Surrogate-model predictions

ML-estimated r2SCAN+rVV10 predicts that a film of trigonal Ni₂In₃ (101̄0) on monoclinic ZnV₂O₆ (101̄) (remark: this method failed a lab check: work of separation) has a work of separation (WoS) of 0.97 J m⁻².
ML-estimated r2SCAN+rVV10 predicts that a film of stannite Cu₂CdGeTe₄ (001) on cubic BaZrO₃ (100) has a work of separation (WoS) of 0.84 J m⁻².
ML-estimated r2SCAN+rVV10 predicts that a film of tetragonal WO₃ (001) on antiperovskite K₃OI (100) has a work of separation (WoS) of 2.15 J m⁻².
ML-estimated r2SCAN+rVV10 gives the interface between Au (001) and Ca-terminated orthorhombic perovskite-structured CaTiO₃ (010) (remark: this method failed a lab check: a work of adhesion's change between two substrates) an interfacial cleavage energy of 0.94 J m⁻².
ML-estimated r2SCAN+rVV10 predicts that a film of mullite-type Bi₂Al₄O₉ (010) on fluorite CaF₂ (110) has a work of separation (WoS) of 0.46 J m⁻².
ML-estimated r2SCAN+rVV10 predicts that a film of cubic CoSi₂ (111) on anti-Ruddlesden-Popper Ca₄P₂O (001) (remark: this method failed a lab check: work of separation) has a work of separation (WoS) of 1.06 J m⁻².
ML-estimated r2SCAN+rVV10 gives a film of PbFCl-type NdOCl (001) on hexagonal CuScO₂ (112̄0) a work of separation (WoS) of 0.54 J m⁻².
ML-estimated r2SCAN+rVV10 predicts that Ti(0001) on Ni2B(101) (CuAl2 structure) (remark: this method has passed no lab check, and failed one on pairs that react) has an interfacial cleavage energy of 5.33 J m⁻².